These calculated values have been blurred a little, so none is exact

{"compound": "monoclinic HfO2", "space_group": "P21/c", "system": "N interstitial in the first coordination shell of a single Ta atom replacing Hf", "method": "approximate HSE06", "remark": "Ta_Hf–N_i(-2) can rearrange into a lower defect; Ta_Hf–N_i can rearrange into a lower defect", "transition level above valence band (0/-2) [eV]": 3.9}